Crystal	Method	Remark	VBM of the first layer relative to the second layer [eV]
InAs0.5P0.5/In0.5Al0.5As0.9375Sb0.0625 on Al0.875Ga0.125Sb(110)	ML-HSE06 + SOC	this method failed a lab check	-0.1
junction between MgxZn1−xO (x = 0.125) and MgxZn1−xO (x = 0.3125), coherently strained to (0001)-oriented Cd0.25Zn0.75O	ML-HSE06 + SOC	this method failed a lab check	0.2
junction between ZnS1−xTex (x = 0.375) and MgSe, coherently strained to (001)-oriented Ge	ML-HSE06 + SOC	this method failed a lab check	1.3
junction between Al0.0625Ga0.9375As0.5625Sb0.4375 and In0.0625Al0.9375As0.5Sb0.5, coherently strained to (001)-oriented InAs0.625P0.375	ML-HSE06 + SOC	this method failed a lab check	0.4
junction between In0.3125Al0.6875P0.875Sb0.125 and In0.25Ga0.75As0.4375Sb0.5625, coherently strained to (001)-oriented GaAs	ML-HSE06 + SOC	this method failed a lab check	-1.2
In0.875Al0.125Sb/CdS0.75Te0.25 on InP(110)	ML-HSE06 + SOC	this method failed a lab check	1.8
junction between AlAs and GaAs1−xSbx (x = 0.1875), coherently strained to (001)-oriented InP	ML-HSE06 + SOC	this method failed a lab check	-0.7
junction between InxGa1−xAs (x = 0.8125) and AlxGa1−xAs (x = 0.75), coherently strained to (001)-oriented In0.25Al0.75As	ML-HSE06 + SOC	this method failed a lab check	0.5
junction between AlAs1−xSbx (x = 0.25) and InxGa1−xAs (x = 0.625), coherently strained to (001)-oriented GaP0.3125Sb0.6875	ML-HSE06 + SOC	this method failed a lab check	-0.2
junction between MgS1−xTex (x = 0.1875) and In0.8125Al0.1875As0.75P0.25, coherently strained to (001)-oriented InP	ML-HSE06 + SOC	this method failed a lab check	-1.2
junction between GaAs1−xPx (x = 0.9375) and In0.4375Al0.1875Ga0.375As, coherently strained to (001)-oriented AlP0.75Sb0.25	ML-HSE06 + SOC	this method failed a lab check	-0.3
junction between GaAs and Hg0.375Cd0.625S0.0625Se0.9375, coherently strained to (001)-oriented InP	ML-HSE06 + SOC	this method failed a lab check	0.5